Formula	Theory	Remark	Interfacial cleavage energy [J/m2]
tungsten (110) bonded to lithium fluoride (001)	ML-r2SCAN+rVV10	this method failed a lab check	0.37
Cu3Au(111) on NiGe(210) (MnP structure)	ML-r2SCAN+rVV10	this method failed a lab check	2.42
thallium (0001) bonded to C49-type titanium disilicide (010)	ML-r2SCAN+rVV10	this method failed a lab check	1.18
platinum (001) bonded to nickel germanide (111)	ML-r2SCAN+rVV10	this method failed a lab check	3.72
ruthenium aluminide (110) bonded to Sr-terminated strontium zirconate (101)	ML-r2SCAN+rVV10	this method failed a lab check	1.12
cadmium (0001) bonded to barium sulfate (001)	ML-r2SCAN+rVV10	this method failed a lab check	0.33
cobalt (0001) bonded to yttrium diboride (10−11)	ML-r2SCAN+rVV10	this method failed a lab check	3.30
Os(0001) on B-ended Ta2B(001) (CuAl2 structure)	ML-r2SCAN+rVV10	this method failed a lab check	5.55
vanadium (110) bonded to potassium bromide (001)	ML-r2SCAN+rVV10	this method failed a lab check	0.50
tin (100) bonded to SnO2-terminated barium stannate (001)	ML-r2SCAN+rVV10	this method failed a lab check	1.05
cobalt aluminide (110) bonded to iridium oxide (110)	ML-r2SCAN+rVV10	this method failed a lab check	3.05
iron (110) bonded to BaO-terminated barium titanate (001)	ML-r2SCAN+rVV10	this method failed a lab check	0.88
barium (110) bonded to Ti-terminated calcium titanate (010)	ML-r2SCAN+rVV10	this method failed a lab check	1.79
W(110) on MgO(001) (rock salt structure)	ML-r2SCAN+rVV10	this method failed a lab check	0.91
Rh(001) on PbO(001) (litharge structure)	ML-r2SCAN+rVV10	this method failed a lab check	1.41
indium (101) bonded to C54-type titanium disilicide (111)	ML-r2SCAN+rVV10	this method failed a lab check	1.25
CuPd (110) bonded to K-terminated potassium magnesium fluoride (001)	ML-r2SCAN+rVV10	this method failed a lab check	0.39
platinum (001) bonded to B-terminated vanadium diboride (0001)	ML-r2SCAN+rVV10	this method failed a lab check	4.39
titanium nitride (001) bonded to hafnium carbide (110)	ML-r2SCAN+rVV10	this method failed a lab check	2.92
niobium (110) bonded to hafnium nitride (110)	ML-r2SCAN+rVV10	this method failed a lab check	4.00
cobalt (0001) bonded to yttrium tantalate (−111)	ML-r2SCAN+rVV10	this method failed a lab check	1.13
CuAu (101) bonded to Sr-terminated strontium zirconate (101)	ML-r2SCAN+rVV10	this method failed a lab check	0.97
rhodium (001) bonded to Al2SiO5 (101)	ML-r2SCAN+rVV10	this method failed a lab check	1.11
ruthenium (0001) bonded to Re-terminated rhenium diboride (0001)	ML-r2SCAN+rVV10	this method failed a lab check	5.75
beryllium (0001) bonded to cobalt disilicide (111)	ML-r2SCAN+rVV10	this method failed a lab check	2.80
aluminum (001) bonded to Sr-terminated strontium zirconate (010)	ML-r2SCAN+rVV10	this method failed a lab check	1.08
bismuth (0001) bonded to C-terminated tungsten carbide (0001)	ML-r2SCAN+rVV10	this method failed a lab check	1.60
Pd(001) on Mg2SiO4(100) (olivine structure)	ML-r2SCAN+rVV10	this method failed a lab check	1.13
iridium (001) bonded to lanthanum indate (100)	ML-r2SCAN+rVV10	this method failed a lab check	2.29
tungsten (110) bonded to Ta-terminated ditantalum boride (001)	ML-r2SCAN+rVV10	this method failed a lab check	5.77
gold (001) bonded to nickel germanide (210)	ML-r2SCAN+rVV10	this method failed a lab check	2.28
osmium (0001) bonded to Ga-terminated Ti2GaC (0001)	ML-r2SCAN+rVV10	this method failed a lab check	4.31